amorphous B27H37Si30N6 at 1.835 g/cm³ was studied in ML-r2SCAN+rVV10 (remark: a learned potential made the glass), where its Young modulus equals 69 GPa.
Se0.38As0.34Si0.21Ge0.07 glass was studied in ML-r2SCAN+rVV10 (remark: a learned potential made the glass), where its Young modulus equals 21.1 GPa.
silicon aluminum lanthanum oxynitride glass (Al/(Si+Al+La) = 0.24, La/(Si+Al+La) = 0.14, N/(N+O) = 0.4) was studied in ML-r2SCAN+rVV10 (remark: a learned potential made the glass), where its Young modulus equals 133 GPa.
Within ML-r2SCAN, B0.83Ti0.17 glass (remark: a learned potential made the glass; the modulus is about 15% above a fully relaxed glass's) is found to have a Young modulus of 261 GPa.